{"formula": "Hf4Co2Sn5", "sg": "P2/m", "xc": "ML-r2SCAN meta-GGA", "largest sphere-integrated spin magnetic moment [Bohr magnetons]": 0.99}
{"formula": "Al8InCo3SnPd3", "sg": "P4/mmm, tetragonal", "xc": "ML-r2SCAN meta-GGA", "largest sphere-integrated spin magnetic moment [Bohr magnetons]": 1.01}
{"formula": "Ta4V3Zn2WN10", "sg": "P4mm, tetragonal", "xc": "ML-r2SCAN meta-GGA", "largest sphere-integrated spin magnetic moment [Bohr magnetons]": 1.40}
{"formula": "nickel gallium arsenide Ni12Ga3As", "sg": "P4/mmm, tetragonal", "xc": "ML-r2SCAN meta-GGA", "largest sphere-integrated spin magnetic moment [Bohr magnetons]": 0.50}
{"formula": "Ni3ZnAg2", "sg": "P4/mmm", "xc": "ML-r2SCAN meta-GGA", "largest sphere-integrated spin magnetic moment [Bohr magnetons]": 0.53}
{"formula": "MgZr2Ir2", "sg": "P4/mbm", "xc": "ML-r2SCAN meta-GGA", "largest sphere-integrated spin magnetic moment [Bohr magnetons]": 0.14}
{"formula": "intermetallic GdCuTl", "sg": "P6_3mc, hexagonal", "xc": "ML-r2SCAN meta-GGA", "largest sphere-integrated spin magnetic moment [Bohr magnetons]": 7.16}
{"formula": "Nd6PuTi2WO18", "sg": "F222, orthorhombic", "xc": "ML-r2SCAN+U", "remark": "4f moments left out", "largest sphere-integrated spin magnetic moment [Bohr magnetons]": 3.44}